Output of a DFT surrogate for possibly hypothetical materials (not first-principles results).

When Ag2CdSiS4 (I-42m, No. 121) is calculated with ML-r²SCAN and r²SCAN+rVV10, the ε_inf is 5.85.